In place of calculations or measurements, all entries below give a machine-learned model's estimate of what the named method would yield. Some random noise has been added.

With the estimated r²SCAN functional, the dopant segregation energy for substitutional indium on the Si site at an interface site in the La (fcc)/Si(001) stack (remark: an idealized interface) works out to -1.4 eV.
The estimated r²SCAN result for the interfacial dopant segregation energy of Cr$_{3}$Si (A15) on Si(001) with interstitial boron at the interface (remark: an idealized interface) is -1.7 eV.
Entry for the ruthenium interstitial at the interface of Ge(110) with an overlayer of IrGe (MnP type) (remark: an idealized interface): estimated r²SCAN dopant segregation energy = about -2.50 eV.
For the pair binding energy for neutral pair from neutral constituents (energy cost of separating the pair) for a B–Co defect pair (B_{Si}–Coᵢ) in zinc-blende GeSi (ordered alloy), the estimated HSE06 value is about 1.3 eV.
At the estimated HSE06 level, the E_b (> 0 is attractive) for neutral pair from neutral constituents for a Zr interstitial complexed with substitutional H in diamond-cubic Ge (No. 227) is 2.5 eV.
Based on estimated HSE06, the pairing energy (neutral defects, isolated defects minus complex) for an arsenic substitutional on germanium adjacent to a chromium substitutional on silicon in zinc-blende Si₀.₅Ge₀.₅ (atomically ordered alloy) is estimated at 1.59 eV.
The estimated HSE06 prediction for the E_bind (positive if bound) for neutral defects of Se on O's site next to Si on O's site in rutile GeO2 (P42/mnm) is -0.7 eV.
For the interface segregation energy (referenced to the dopant inside the semiconductor, negative if the best interface site attracts it) for palladium at an interstitial site at the interface that Si(110) forms with Hf$_{4}$CuSi$_{4}$ (remark: an idealized interface), the estimated r²SCAN value is about -2.48 eV.
Checked the estimated r²SCAN relaxed work of separation (cost per unit area of detaching the film, with the impurity on the more favourable face) for Pt(111) on TiSi-terminated Ti$_{5}$Si$_{3}$(0001) (Mn5Si3 type) with 0.86 ML of fluorine where the two meet (remark: not checked against measurements) and got 0.0 J m-2.
